Machine-learning estimates, not calculations

crystal & space group & system & theory & remark & result \\
\hline
baddeleyite-type HfO$_{2}$ & - & pair made of Li in an interstitial position and K in an interstitial position & ML-predicted HSE06 & - & binding energy ((K$_\text{i}$-Li$_\text{i}$)$^{••}$ from K$_\text{i}^{•}$ + Li$_\text{i}^{•}$, positive if bound) -0.08 eV \\
hexagonal La$_{2}$O$_{3}$ & - & pair made of Zr incorporated on the La sublattice and Mg incorporated on the La sublattice & surrogate HSE06 & shallow levels aren't counted & (+2/0) thermodynamic transition level above the valence band edge 0.74 eV \\
wurtzite GaN & P6$_{3}$mc, #186 & pair made of H in an interstitial position and Be incorporated on the Ga sublattice & ML-predicted HSE06 & - & binding energy ((Be$_\text{Ga}$-H$_\text{i}$)$^{×}$ from Be$_\text{Ga}$′ + H$_\text{i}^{•}$, positive if bound) 1.64 eV \\
zinc-blende Si$_{0.5}$Ge$_{0.5}$ & F$\bar{4}$3m, #216 & pair made of Be in an interstitial position and Sc incorporated on the Ge sublattice, atomically ordered alloy & estimated HSE06 & shallow levels aren't counted & (+1/-1) thermodynamic transition level above the valence band edge 0.75 eV \\
2H-AlN & - & pair made of Ni in an interstitial position and Y incorporated on the Al sublattice & estimated HSE06 & shallow levels aren't counted & (+2/+1) thermodynamic transition level below the conduction band edge 4.35 eV \\
rock-salt TiN & Fm$\bar{3}$m, #225 & N-vacancy-assisted migration of N-site W & estimated r2SCAN & - & migration barrier 4.11 eV \\
molybdenite (MoS$_{2}$) & P6$_{3}$/mmc, #194 & pair made of Y incorporated on the Mo sublattice and P incorporated on the Mo sublattice & ML-predicted HSE06 & - & binding energy (n-type limit, E$_{F}$ = E$_{c}$, positive if bound) -0.22 eV \\
zinc-blende GaAs & - & pair made of a Ga-site vacancy and Ta incorporated on the Ga sublattice & ML-HSE06 & shallow levels aren't counted & (+1/0) thermodynamic transition level above the valence band edge 0.01 eV \\
4H-SiC & P6$_{3}$mc, #186 & In hopping between interstitial positions, q=+1 & ML-r2SCAN & - & migration barrier 2.22 eV \\
ordered zinc-blende In$_{0.5}$Ga$_{0.5}$As & P$\bar{4}$m2, #115 & Ag hopping between interstitial positions, q=+2 & ML-predicted r2SCAN & - & migration barrier 0.48 eV \\
zinc-blende AlAs & - & pair made of Fe in an interstitial position and Re incorporated on the Al sublattice & ML-predicted HSE06 & - & binding energy (p-type limit, E$_{F}$ = E$_{v}$, positive if bound) -0.59 eV \\
α-quartz SiO$_{2}$ & P3$_{2}$21, #154 & pair made of Se incorporated on the O sublattice and I incorporated on the O sublattice & surrogate HSE06 & - & binding energy ((I$_\text{O}$-Se$_\text{O}$)$^{•••}$ from I$_\text{O}^{••}$ + Se$_\text{O}^{•}$, positive if bound) -0.15 eV \\
rutile TiO$_{2}$ & P4$_{2}$/mnm, #136 & Sb hopping between interstitial positions, q=-1 & surrogate r2SCAN & - & migration barrier 1.09 eV \\
bixbyite In$_{2}$O$_{3}$ & Ia$\bar{3}$, #206 & pair made of Cu in an interstitial position and Ba incorporated on the In sublattice & surrogate HSE06 & - & binding energy ((Ba$_\text{In}$-Cu$_\text{i}$)$^{••}$ from Ba$_\text{In}^{×}$ + Cu$_\text{i}^{••}$, positive if bound) 0.83 eV \\
zinc-blende GaP & F-43m & Ca on Ga's site next to interstitial Li & estimated HSE06 & - & binding energy (E$_{F}$ = E$_{v}$ + E$_{g}$/2, positive if bound) 0.53 eV \\
C & Fd$\bar{3}$m, #227 & pair made of Ni in an interstitial position and a N substitutional & ML-predicted HSE06 & - & binding energy ((N$_\text{C}$-Ni$_\text{i}$)$^{•}$ from N$_\text{C}^{•}$ + Ni$_\text{i}^{×}$, positive if bound) 0.85 eV \\
rhombohedral LaAlO3 & R-3c & N on O's site next to interstitial Na & ML-predicted HSE06 & - & binding energy (p-type limit, E$_{F}$ = E$_{v}$, positive if bound) -0.32 eV \\
zircon-type ZrSiO$_{4}$ & - & pair made of Co in an interstitial position and Ge incorporated on the Zr sublattice & surrogate HSE06 & shallow levels aren't counted & (+2/+1) thermodynamic transition level above the valence band edge 2.85 eV \\
monoclinic ZrO2 & P21/c & N on O's site next to interstitial vanadium (V, which isn't a vacancy) & ML-predicted HSE06 & shallow levels aren't counted & (+6/+5) thermodynamic transition level below the conduction band edge 4.17 eV \\
Ge-I & - & pair made of Ni in an interstitial position and a Bi substitutional & ML-predicted HSE06 & - & binding energy ((Bi$_\text{Ge}$-Ni$_\text{i}$)$^{•}$ from Bi$_\text{Ge}^{•}$ + Ni$_\text{i}^{×}$, positive if bound) -0.1 eV \\
rutile GeO2 & P42/mnm & Al on Ge's site next to interstitial Na & surrogate HSE06 & - & binding energy ((Al$_\text{Ge}$-Na$_\text{i}$)$^{×}$ from Al$_\text{Ge}$′ + Na$_\text{i}^{•}$, positive if bound) 0.53 eV \\
zincite (ZnO) & - & pair made of Cl in an interstitial position and Si incorporated on the Zn sublattice & surrogate HSE06 & - & binding energy ((Si$_\text{Zn}$-Cl$_\text{i}$)$^{•••}$ from Si$_\text{Zn}^{••}$ + Cl$_\text{i}^{•}$, positive if bound) -1.17 eV \\
beta-Si$_{3}$N$_{4}$ & - & pair made of C incorporated on the N sublattice and C incorporated on the N sublattice & ML-predicted HSE06 & shallow levels aren't counted & (+2/+1) thermodynamic transition level above the valence band edge 0.85 eV \\
h-BN & P63/mmc & As on N's site next to interstitial O & surrogate HSE06 & - & binding energy ((As$_\text{N}$-O$_\text{i}$)′ from As$_\text{N}^{×}$ + O$_\text{i}$′, positive if bound) 2.19 eV \\